Estimates, from a fitted model

# ML-estimated ionisation energy [eV]; ML-estimated formation enthalpy [eV/atom]; ML-estimated Youngs modulus [gigapascals]
Ge1 I1: 5.34 -0.20 23.5
Zr₀.₉₅Hf₀.₀₅S₂: 6.97 -1.8 63
PdH₅CI₃N₂: 5.54 -0.21 15.6
Zn₀.₉₆Sn₁.₀₄N₂: 5.96 -0.15 178
Si2S3: 6.62 -0.73 32.8
Br2 C6 Cd1 Hg3 N6 S6: 7.06 0.11 18.0
Ag1 F1 Mg1 Se1: 5.89 -1.7 77
As5 Ca3 Ga3: 4.31 -0.9 80
Bi1 F6 Tl3: 6.55 -2.0 27.7
Se3 Y2: 5.80 -2.1 66
Al3 As1 Se3: 6.23 -1.0 64
Au1 Cu1 F1 S1 (P4/nmm, #129): 5.82 -0.60 40.1
Al₀.₈₁Ga₀.₁₉N: 6.64 -1.5 304
Be2 P2 Sr1: 4.18 -0.8 129
Mn2 Sb1 Te2: 5.24 -0.35 45.3
C1 Li4 N1 O2 S3 Sb1: 6.51 -1.2 37.5
Ge3 Se8 Si1 V1: 5.70 -0.49 41.4
Pm-3m RbSnCl3: 6.21 -1.6 25.7
BaNd2O4: 4.98 -3.5 131
CoBiS2: 5.37 -0.41 90
Br1 Cl4 In1 Sb2 Se2: 6.51 -0.8 26.9
Ag3 Bi1 S3: 5.38 -0.21 24.0
RhBr3: 6.61 -0.59 35.1
As1 Cs1 Rb2: 1.77 -0.45 16.1
SrBa2Sb2: 3.36 -1.2 36.3
Hg1 N4 O4 Se4 Zn1: 6.94 -0.13 25.8
Cd2 Se2 Te3 Zn1 Zr1: 5.69 -0.78 43.2
CdCuTeF: 5.33 -1.0 37.2
ordered SnSe₀.₅S₀.₅: 4.91 -0.49 48.8
B2 Cl9 Na3: 8.50 -1.6 13.0
S0.91Se1.09Zr: 6.48 -1.6 60
Cs1 K2 P1 (Fm3̄m, #225): 1.84 -0.41 20.1